Surrogate-model predictions for materials that may not exist (not simulated directly).

ML-DFT-r2SCAN run on monoclinic Rb3Sc2CrTe6 [C2/m] finished: electron effective mass = 2.2 m_0